formula & space group & case & method & remark & result \\
\hline
NbZr$_2$B$_6$ (11$\bar{2}$6) & P6/mmm & - & ML-r2SCAN meta-GGA & - & surface energy σ 2.8 J/m^2 \\
Ga$_2$O & R$\bar{3}$ & - & ML-r2SCAN meta-GGA & - & E$_{form}$ -1.0 eV per atom \\
Sr7SnN6 & Pbcn & Eu on Sr's site & ML-HSE06 hybrid DFT & further charges may be stable & (1+/0) CTL above the VBM 1.2 eV \\
GaPt$_2$Ca$_5$ & I4/mcm & - & ML-r2SCAN meta-GGA & - & E$_{form}$ -0.7 eV per atom \\
Cu$_2$AlScF$_{10}$ (001) & P4/n & - & ML-r²SCAN+rVV10 & - & IP 8.3 eV \\
Y$_3$Ac$_3$Te$_2$SO$_6$ & P2$_1$ & - & ML-r²SCAN+rVV10 & - & E$_{form}$ -3.4 eV per atom \\
SnMg$_2$Li$_6$S$_6$ & R$\bar{3}$ & - & ML-rev-vdW-DF2 & - & estimated energy band gap 2.4 eV \\
Ag$_3$SeF$_2$ (010) & Immm & - & an ML model of the study of adsorption in HSE06+D4 (starting from r²SCAN+rVV10's structures) & - & E$_{ads}$ of CO (HSE06+D4) -0.4 eV \\
MgAg(100) [Pm$\bar{3}$m] on Ag$_2$GeO$_3$(010) [P2$_1$2$_1$2$_1$] & - & - & ML-r²SCAN+rVV10 with HSE06 band edges & this method failed a lab check & barrier height Φ$_{Bn}$ -0.1 eV \\
CuIrMg$_2$ & P4/mmm & - & ML-r²SCAN+rVV10 & - & bulk elastic modulus 113 GPa \\
ZrSiSe(001) [P4/nmm] on BaO$_2$(001) [I4/mmm] & - & - & ML-r²SCAN+rVV10 with HSE06 band edges & this method failed a lab check & barrier height Φ$_{Bn}$ 2.8 eV \\
Zn$_3$Be$_3$Te$_2$SO$_3$ & P1 & temperature: 300 & ML-r²SCAN+rVV10 & - & Tr(κ$_L$)/3 of the isotopically pure material at 300 K (BTE, r2SCAN functional) 11 W m-1 K-1 \\
SrCu$_2$TeO$_6$ & R$\bar{3}$ & - & ML-r2SCAN meta-GGA & - & electronic contribution to the dielectric constant from r2SCAN 4.3 \\
Fm-3m Co(111) on Im-3m Li(110) & - & - & ML-r²SCAN+rVV10 & this method failed a lab check & work of interfacial separation 2.3 J/m^2 \\
interface of In$_x$Al$_{1-x}$As (x = 0.125) with AlAs$_{1-x}$P$_x$ (x = 0.875), pseudomorphic on GaAs(001) & - & - & ML-HSE06 with spin–orbit coupling & this method failed a lab check & valence band offset (In$_{0.125}$Al$_{0.875}$As relative to AlAs$_{0.125}$P$_{0.875}$) 0.4 eV \\
crystalline Nb$_3$Ta/a-HfO$_2$ stack & - & - & ML-r2SCAN meta-GGA & a learned potential made the glass & unrelaxed work of separation 3.0 J/m^2 \\
ThAg$_2$Na$_2$Te$_4$ & C2/m & point defect V$_{\mathrm{Ag}}$ & ML-r²SCAN+rVV10 with HSE06 band edges & further charges may be stable & (0/1−) CTL above the VBM 0.0 eV \\
(La,Ca)O$_x$-inserted amorphous SiO$_2$/HfO$_2$ at a cation dose of 3.6×10¹⁴ cm⁻² (50% La, 50% Ca) & - & - & ML-r2SCAN meta-GGA & a learned potential made the glass; this method failed a lab check; the HfO2 is largely crystalline & ΔV$_{th}$ -0.80 V \\
BaMg3ZnTe5 & P213 & neutral Te vacancy, Te-rich & ML-r²SCAN+rVV10 & - & E$_{form}$ 3.1 eV \\
Zr$_3$O$_2$ & P$\bar{3}$m1 & - & ML-r2SCAN meta-GGA & - & bare plasma frequency ω$_{pl}$ 2.9 eV \\
In$_3$Tl$_2$NaF$_{12}$ (10$\bar{2}$) & P2$_1$/c & - & ML-r²SCAN+rVV10 & - & IP 7.2 eV \\
Tb$_2$Ga$_{15}$Po$_8$Bi$_3$Se$_{38}$ (232) & P1 & - & ML-r2SCAN meta-GGA & - & surface energy σ 0.3 J/m^2 \\
Ba$_4$As$_2$O(110) [I4/mmm]/Mg$_2$Sn(111) [Fm$\bar{3}$m] heterointerface & - & - & ML-r²SCAN+rVV10 with HSE06 band edges & - & valence band offset (Ba$_4$As$_2$O relative to Mg$_2$Sn) -0.9 eV \\
InGeSiP & Cc & (010) surface & ML-r²SCAN+rVV10 & - & IP 5.2 eV \\
Na$_3$PrTi$_3$O$_9$ & P2$_1$ & - & ML-r²SCAN and HSE06 & - & static k value 58 \\
Ga$_2$Pt$_3$Ba (114) & Imma & - & ML-r2SCAN meta-GGA & - & surface energy σ 1.0 J/m^2 \\
Pu$_2$NaK$_3$Se$_6$ & C2/m & at 300 K & ML-r²SCAN+rVV10 & - & κ$_L$ (isotopically pure) 1.8 W m-1 K-1 \\
amorphous SiSe (atomic ratio Si:Se = 55:45) & - & - & ML-r²SCAN+rVV10 & a learned potential made the glass & E$_{form}$ -0.2 eV per atom \\
Zr11N16 & P-4 & - & ML-r²SCANh & - & estimated energy band gap 1.0 eV \\
InPd$_9$Sc$_2$ & P4/mmm & - & ML-r2SCAN meta-GGA & - & bare plasma frequency ω$_{pl}$ 3.8 eV \\
Hg2TiO4 & Pnma & Ti on Hg's site & ML-r²SCAN with HSE06 band edges & further charges may be stable & (1+/0) CTL above the VBM 2.5 eV \\
Zr$_7$La$_6$SrN$_{14}$ & R$\bar{3}$ & - & ML-r2SCAN meta-GGA & - & estimated energy band gap 0.0 eV \\